According to ML-r²SCAN+rVV10, hexagonal InGaO₃(0001)/fcc Au(111), lattice match 2 (remark: this method failed a lab check) has a work of separation W_sep of 0.87 J m-2.
At the ML-HSE06 level, the (120) surface of Ba₈Bi₅At in #82 (from the bulk band edges) shows an ionization potential (IP) of 3.29 eV.
According to ML-r²SCAN, the (011̄2) surface of KMg₂TbSe₂S₂ in #164 (remark: 4f levels left out) has an ionization potential (IP) of 5.18 eV.
At the ML-r²SCAN+rVV10 level, amorphous Cu93Lu7 oxide (remark: a learned potential made the glass) shows an E of 76 GPa.
According to ML-r²SCAN+rVV10 with HSE06 band edges, Pt(110)/single-layer MoTe₂ (remark: this method failed a lab check) has an n-type SBH of 0.81 eV.
At the ML-r²SCAN+rVV10 level, BaCa₂S₃ in #164 shows an electron effective mass of 0.46 mₑ.
At the ML model of a dielectric-dependent hybrid+SOC level, BaHf0.5Ge0.5O3/SrZr0.25Sn0.75O3 on PbHf0.75Sn0.25O3(001) (remark: this method failed a lab check) shows a conduction-band edge of SrZr₀.₂₅Sn₀.₇₅O₃ above that of BaHf₀.₅Ge₀.₅O₃ of -1.19 eV.
According to ML-r²SCAN, the (101) surface of IrNi4Cu in Pmmm has a work function Φ of 4.91 eV.